Machine-learning estimates, not calculations

Within ML-predicted r2SCAN+rVV10, the La(111) (Fm-3m)/Li2CeP2(10-11) (P-3m1) interface (remark: this method failed a lab check: work of separation) is found to have a work of separation of 1.9 J/m².